Estimates, from a fitted model

Table. ML-estimated thermal conductivity [W/(cm K)].
Mg2Si0.49Sn0.51 (space group Fm-3m) 0.041
CrSbO3 0.032
Zn(HoSe2)2 0.020
ZrH2SO6 0.028
Mn2Zn3Si2As6 0.031
Ba4TbB3O10 0.015
Ca2YbC2FeO9 0.029
Pd3Tl1.5K0.5Se2 0.046
Zr0.9Ti0.1CoSb 0.12
Gd3Sc13O24 0.041
In2Ge5PbO14 0.029
TiMnSb 0.09
NaAgS (space group Cmc2_1) 0.008
Fe0.14Co0.86Sb2O4 0.024
LiNbSe3 0.013
GdB5.472Te0.228 0.27